Estimated by a model fitted to DFT

Within ML-HSE06, interstitial P atoms with charge +1 in θ-Al2O3 is found to have a rate-limiting migration barrier of 0.58 eV.
Within surrogate HSE06, interstitial Ta in charge state +1 in monoclinic ZrO2 is found to have a migration barrier of 2.74 eV.
Selenium migration by the vacancy mechanism in BeO (P63mc) (wurtzite, on O's site, paired with a vacancy of O, charge +2) was studied in surrogate HSE06, where its migration energy equals 3.02 eV.
Within ML-predicted HSE06, Re_int(+5) in anatase TiO2 is found to have a migration barrier of 2.17 eV.